ML-r²SCAN+rVV10 gives the (01-1) surface plane of C38H34N6 (#2) a surface energy γ of 0.10 J m-2.
ML-r²SCAN predicts that the (310) surface plane of IrNb9La3O2 (#82) has a surface energy γ of 1.69 J m-2.
ML-r²SCAN gives the (11-21) surface plane of AlBe12Mg3P11 (#173) a surface energy γ of 0.74 J m-2.
ML-r²SCAN gives the (11-21) surface plane of Au5Mn (#189) a surface energy γ of 0.99 J m-2.
ML-GGA-PBEsol gives the (01-12) surface plane of Ti8C3P4 (#166) a surface energy γ of 1.71 J m-2.
ML-r²SCAN gives the (110) surface plane of SnMgK2S4 (#82) a surface energy γ of 0.41 J m-2.
ML-r²SCAN gives the (001) surface plane of ZrY2GeTe6 (#8) a surface energy γ of 0.09 J m-2.
ML-r²SCAN gives the (001) surface of SNb3 (Pmmn) a surface energy γ of 1.52 J m-2.
ML-r²SCAN gives the (111) surface plane of Sr3As2S6 (#15) a surface energy γ of 0.36 J m-2.
ML-r²SCAN predicts that the (010) surface plane of Pt2MnSi3 (#26) has a surface energy γ of 1.66 J m-2.
ML-r²SCAN predicts that the (0001) surface of Zr6Sn3C4 (P-6m2) has a surface energy γ of 0.61 J m-2.
ML-r²SCAN+rVV10 gives the (111) surface of K2PbSnCl6 (P21/c) a surface energy γ of 0.23 J m-2.